ML estimates for materials that may not exist

We ran an ML model of a dielectric-dependent hybrid + SOC on β-AlGaO3/β-Al0.25In0.25Ga1.5O3 on a (001) β-Al0.5Ga1.5O3 substrate (remark: this method failed a lab check) and found that its barrier height for electrons going from the first layer to the second layer is -0.96 eV.
We ran an ML model of a dielectric-dependent hybrid + SOC on PbZrO3/LaScO3 on BaSn0.5Ge0.5O3(001) (remark: this method failed a lab check) and found that its barrier height for electrons going from the first layer to the second layer is 2.01 eV.
We ran an ML model of a dielectric-dependent hybrid + SOC on Sr0.5Ba0.5ZrO3/Ba0.5Sr0.5Hf0.25Sn0.75O3 on a (001) PrScO3 substrate (remark: this method failed a lab check) and found that its barrier height for electrons going from the first layer to the second layer is -0.61 eV.
We ran an ML model of a dielectric-dependent hybrid + SOC on PbSnSe3/SrHfO3 on a (001) BaSnO3 substrate (remark: this method failed a lab check) and found that its barrier height for electrons going from the first layer to the second layer is 2.84 eV.
We ran an ML model of a dielectric-dependent hybrid + SOC on Sr0.5Pb0.5Hf0.25Ge0.75O3/YIn0.25Al0.75O3 on a (001) Sr0.5Pb0.5Hf0.25Ge0.75O3 substrate (remark: this method failed a lab check) and found that its barrier height for electrons going from the first layer to the second layer is 2.49 eV.
When Na0.5K0.5TaO3/BiScO3 on a (001) BiGa0.75In0.25O3 substrate is calculated with an ML model of a dielectric-dependent hybrid + SOC (remark: this method failed a lab check), the barrier height for electrons going from the first layer to the second layer is 0.60 eV.
When β-Ga0.5Al1.5O3/β-Al1.25In0.5Ga0.25O3 on a (010) β-Ga2O3 substrate is calculated with an ML model of a dielectric-dependent hybrid + SOC (remark: this method failed a lab check), the barrier height for electrons going from the first layer to the second layer is -1.08 eV.
We ran an ML model of a dielectric-dependent hybrid + SOC on Y0.5La0.5ScO3/SrTiO3 on a (001) PbHfO3 substrate (remark: this method failed a lab check) and found that its barrier height for electrons going from the first layer to the second layer is -2.48 eV.
When PbHfO3/Ag0.5K0.5TaO3 on a (001) SrTiO3 substrate is calculated with an ML model of a dielectric-dependent hybrid + SOC (remark: this method failed a lab check), the barrier height for electrons going from the first layer to the second layer is -0.18 eV.
We ran an ML model of a dielectric-dependent hybrid + SOC on β-AlGa0.75In0.25O3/β-Al0.5In0.25Ga1.25O3 on a (010) β-Al0.25In0.5Ga1.25O3 substrate (remark: this method failed a lab check) and found that its barrier height for electrons going from the first layer to the second layer is -0.36 eV.
When Ca0.5Pb0.5Zr0.5Ge0.5O3/Na0.5K0.5NbO3 on a (001) PrScO3 substrate is calculated with an ML model of a dielectric-dependent hybrid + SOC (remark: this method failed a lab check), the barrier height for electrons going from the first layer to the second layer is -2.32 eV.
When NaSbO3/PbSnO3 on NaTa0.25Sb0.75O3(001) is calculated with an ML model of a dielectric-dependent hybrid + SOC (remark: this method failed a lab check), the barrier height for electrons going from the first layer to the second layer is 0.94 eV.
We ran an ML model of a dielectric-dependent hybrid + SOC on β-Al0.5In0.25Ga1.25O3/β-In0.5Al0.5GaO3 on a (001) β-AlIn0.25Sc0.75O3 substrate (remark: this method failed a lab check) and found that its barrier height for electrons going from the first layer to the second layer is -0.26 eV.
When YScO3/SrSn0.5Hf0.5O3 on a (001) NaTa0.75Nb0.25O3 substrate is calculated with an ML model of a dielectric-dependent hybrid + SOC (remark: this method failed a lab check), the barrier height for electrons going from the first layer to the second layer is -0.50 eV.
We ran an ML model of a dielectric-dependent hybrid + SOC on β-In0.25Al0.75GaO3/β-Ga1.25Al0.75O3 on a (010) β-Al1.5In0.5O3 substrate (remark: this method failed a lab check) and found that its barrier height for electrons going from the first layer to the second layer is 0.27 eV.
When β-AlGa0.75In0.25O3/β-AlGa0.5In0.5O3 on a (001) β-AlGaO3 substrate is calculated with an ML model of a dielectric-dependent hybrid + SOC (remark: this method failed a lab check), the barrier height for electrons going from the first layer to the second layer is -0.49 eV.
We ran an ML model of a dielectric-dependent hybrid + SOC on β-Ga1.5Al0.5O3/β-Al0.5In0.25Ga1.25O3 on a (−201) β-Ga2O3 substrate (remark: this method failed a lab check) and found that its barrier height for electrons going from the first layer to the second layer is -0.06 eV.
We ran an ML model of a dielectric-dependent hybrid + SOC on β-Al0.25In0.5Ga1.25O3/β-Al0.75In0.5Ga0.75O3 on a (010) β-Al1.25Ga0.75O3 substrate (remark: this method failed a lab check) and found that its barrier height for electrons going from the first layer to the second layer is 0.28 eV.
When PbTiO3/BiGaO3 on a (001) LaAl0.75Sc0.25O3 substrate is calculated with an ML model of a dielectric-dependent hybrid + SOC (remark: this method failed a lab check), the barrier height for electrons going from the first layer to the second layer is 0.79 eV.
We ran an ML model of a dielectric-dependent hybrid + SOC on BaTiO3/Bi0.5La0.5ScO3 on a (001) LSAT substrate (remark: this method failed a lab check) and found that its barrier height for electrons going from the first layer to the second layer is 1.30 eV.
When CaHf0.5Zr0.5O3/SrGeO3 on a (001) Ba0.5Sr0.5HfO3 substrate is calculated with an ML model of a dielectric-dependent hybrid + SOC (remark: this method failed a lab check), the barrier height for electrons going from the first layer to the second layer is -3.62 eV.
We ran an ML model of a dielectric-dependent hybrid + SOC on NaNbO3/BaGe0.75Hf0.25O3 on a (001) NdScO3 substrate (remark: this method failed a lab check) and found that its barrier height for electrons going from the first layer to the second layer is 0.32 eV.
When β-Al0.75In0.5Ga0.75O3/β-AlGa0.75In0.25O3 on a (001) β-In2O3 substrate is calculated with an ML model of a dielectric-dependent hybrid + SOC (remark: this method failed a lab check), the barrier height for electrons going from the first layer to the second layer is 0.25 eV.
When β-In0.5Al1.5O3/β-Al0.25In0.5Ga1.25O3 on a (010) β-AlGaO3 substrate is calculated with an ML model of a dielectric-dependent hybrid + SOC (remark: this method failed a lab check), the barrier height for electrons going from the first layer to the second layer is -1.15 eV.